Surrogate-model predictions

When cubic MgPd(100) deposited on hexagonal Nb₄AlC₃(0001) is calculated with ML-predicted r²SCAN+rVV10, the work of separation is 3.82 J m⁻².
When a film of niobium(110) on K-terminated potassium magnesium fluoride (001) (cubic perovskite type) is calculated with ML-predicted r²SCAN+rVV10 (remark: this method failed a lab check: a work of adhesion's change between two substrates), the work of separation is 0.34 J m⁻².
We ran ML-predicted r²SCAN+rVV10 on cubic calcium(100) deposited on hexagonal manganese telluride (10-12) (remark: this method failed a lab check: work of separation) and found that its work of separation is 1.41 J m⁻².
When cubic trivanadium silicide (110) deposited on hexagonal Sc₅Si₃(10-10) is calculated with ML-predicted r²SCAN+rVV10, the work of separation is 3.78 J m⁻².
We ran ML-predicted r²SCAN+rVV10 on a film of titanium aluminide (101) on barium tungstate (101) (scheelite type) (remark: this method failed a lab check: a work of adhesion's change between two substrates) and found that its work of separation is 0.66 J m⁻².
When tetragonal dihafnium silicide (211) deposited on cubic HfRu(110) is calculated with ML-predicted r²SCAN+rVV10, the work of separation is 4.18 J m⁻².
When cubic YPt₃(100) deposited on tetragonal TaMoN(001) is calculated with ML-predicted r²SCAN+rVV10, the work of separation is 2.69 J m⁻².
We ran ML-predicted r²SCAN+rVV10 on tetragonal NbPd₃(112) deposited on cubic SrTl(110) and found that its work of separation is 2.41 J m⁻².
When cubic neodymium antimonide (100) deposited on tetragonal tungsten disilicide (001) is calculated with ML-predicted r²SCAN+rVV10, the work of separation is 1.96 J m⁻².
We ran ML-predicted r²SCAN+rVV10 on hexagonal tungsten mononitride (10-10) deposited on rhombohedral ZnPtF₆(12-32) (remark: this method failed a lab check: work of separation) and found that its work of separation is 1.1 J m⁻².
When orthorhombic Ca₃Ti₂O₇(100) deposited on orthorhombic molybdenum trioxide (100) is calculated with ML-predicted r²SCAN+rVV10, the work of separation is 0.63 J m⁻².
When orthorhombic V₆Si₅(110) deposited on tetragonal molybdenum disilicide (001) is calculated with ML-predicted r²SCAN+rVV10, the work of separation is 3.43 J m⁻².
We ran ML-predicted r²SCAN+rVV10 on hexagonal dihafnium sulfide (10-10) deposited on tetragonal indium(101) and found that its work of separation is 1.91 J m⁻².
We ran ML-predicted r²SCAN+rVV10 on a film of hafnium(0001) on Zr-terminated strontium zirconate (101) (orthorhombic perovskite type) (remark: this method failed a lab check: a work of adhesion's change between two substrates) and found that its work of separation is 2.03 J m⁻².
We ran ML-predicted r²SCAN+rVV10 on orthorhombic YGe(010) deposited on orthorhombic zirconium digermanide (010) and found that its work of separation is 2.56 J m⁻².
We ran ML-predicted r²SCAN+rVV10 on P4/nmm HfSiS(001) on F-43m BN(100) (remark: this method failed a lab check: work of separation) and found that its work of separation is 2.07 J m⁻².
We ran ML-predicted r²SCAN+rVV10 on rhombohedral Pd₂₀Te₇(11-20) deposited on cubic NdPt₂(100) and found that its work of separation is 2.82 J m⁻².
When P63mc ZnO(10-10) on I41/a SrMoO4(101) is calculated with ML-predicted r²SCAN+rVV10, the work of separation is 0.85 J m⁻².
We ran ML-predicted r²SCAN+rVV10 on I4/mcm Mo2B(001) on Pm-3m ZrIr3(100) and found that its work of separation is 6.76 J m⁻².
We ran ML-predicted r²SCAN+rVV10 on F-43m CdSe(110) on F-43m BeSe(110) and found that its work of separation is 0.27 J m⁻².
We ran ML-predicted r²SCAN+rVV10 on tetragonal lanthanum oxyfluoride (001) deposited on orthorhombic iron diselenide (101) and found that its work of separation is 1.08 J m⁻².
We ran ML-predicted r²SCAN+rVV10 on trigonal tellurium(10-10) deposited on trigonal Hf₂N₂S(0001) and found that its work of separation is 0.43 J m⁻².
We ran ML-predicted r²SCAN+rVV10 on hexagonal CoSn(10-10) deposited on hexagonal lanthanum(0001) and found that its work of separation is 2.93 J m⁻².
We ran ML-predicted r²SCAN+rVV10 on cubic niobium(100) deposited on cubic silicon(111) (remark: this method failed a lab check: work of separation) and found that its work of separation is 4.26 J m⁻².